Calculated results with some random noise added

silicon, nearest-neighbor pair of a Ni interstitial and substitutional Bi on the Si sublattice; approximate HSE06; fixed-charge binding energy for Bi_Si(+1) + Ni_i(0) → Bi_Si–Ni_i(+1) -0.2 eV